# Learned estimates of DFT results for possibly hypothetical materials

Na3CaTbMo4O16(001) surface (P-1) by ML-DFT-r2SCAN (remark: 4f levels left out) -> E_vac − E_VBM 7.39 eV
Ru(N) alloy at 850 K by ML-DFT-r2SCAN -> Gibbs energy of GB segregation -1.09 eV
intermetallic V2Fe6Ru (C2/m) by ML-DFT-r2SCAN -> formation enthalpy -0.07 eV/atom
intermetallic WCu(001) surface (P21/m) by ML-DFT-r2SCAN -> E_surf 1.75 J/m²
Ca2B5O9(OH)·H2O (P1) by ML-DFT-r2SCAN -> predicted VBM–CBM gap 6.16 eV
ScAl6Cd3NiAgS15 (P-1) by ML-r2SCAN+rVV10 -> shear modulus G 21.7 GPa
GaAs1−xSbx (x = 0.75)/In0.125Ga0.875As0.1875P0.8125 heterojunction, pseudomorphic on InP(001) by ML-HSE06+SOC (remark: this method failed a lab check) -> conduction band offset (second layer relative to the first layer) -0.17 eV
calcium gold nitride Ca4AuN (Pmmn) by ML-DFT-r2SCAN -> predicted VBM–CBM gap 0.00 eV
BaP4Te2 (Pnma) by ML-r2SCAN+rVV10 -> B0 35.0 GPa
barium thulium aluminum telluride BaTmAlTe4 (P4/nbm), (100)-oriented surface, from the bulk band edges by ML-DFT-HSE06 (remark: 4f levels left out) -> E_vac − E_VBM 5.67 eV
P6/mmm LaZn5(0001) on C2/m Gd3BiO3(001) by ML-r2SCAN+rVV10 with HSE06 band edges (remark: this method failed a lab check; 4f levels left out) -> n-type Schottky barrier 0.92 eV
intermetallic BaCu7Zn5 (Imm2) by ML-DFT-r2SCAN -> predicted VBM–CBM gap 0.00 eV
LiCeTa2TiB14 (Immm), (121) surface by an ML model of the study of adsorption in HSE06 (starting from r2SCAN's structures) -> CO adsorption energy (HSE06) -1.75 eV
a-Ti19.2Ta7.6La6.3O66.9 by ML-DFT-r2SCAN (remark: a learned potential made the glass) -> static k value 26.5
V2ReC (Cmcm), neutral Re vacancy, Re-rich by ML-DFT-r2SCAN -> defect formation energy 2.50 eV
potassium niobium oxide K4Nb3O10 (I4/mmm), migration of the O vacancy, path: the easiest by ML-r2SCAN on a learned potential's paths -> migration energy 0.87 eV
a-GeSiTeSe (atomic ratio Ge:Si:Te:Se = 4:20:46:30) by ML-r2SCAN+rVV10 (remark: a learned potential made the glass) -> modulus of elasticity in tension 14.5 GPa
Hf24ZrSi7O64 (P-42m) by ML-DFT-r2SCAN -> isotopically pure average lattice thermal conductivity at 300 K (r2SCAN, BTE) 2.86 W m⁻¹ K⁻¹
film of iridium (111) on silicon carbide (10−10) (4H structure) by ML-r2SCAN+rVV10 (remark: this method failed a lab check) -> W_sep 3.65 J/m²
hafnium disilicide (021) on rubidium hexachloroplumbate (111) by ML-r2SCAN+rVV10 with HSE06 band edges (remark: this method failed a lab check) -> n-type Schottky barrier -0.29 eV
film of Cu3Au (111) on Ca-terminated calcium titanate (010) (orthorhombic perovskite type) by ML-r2SCAN+rVV10 (remark: this method failed a lab check) -> W_sep 0.92 J/m²
ordered Mg0.75Hg0.25(310) surface (Pm-3m) by ML-DFT (LDA) -> WF 3.95 eV
W2O3S(0001) surface (P63/mmc) by ML-r2SCAN+rVV10 -> E_vac − E_VBM 5.90 eV
In0.1875Al0.25Ga0.5625N/Mg0.25Cd0.0625Zn0.6875O heterojunction, pseudomorphic on GaN(0001) by ML-HSE06+SOC (remark: this method failed a lab check) -> conduction band offset (second layer relative to the first layer) 0.02 eV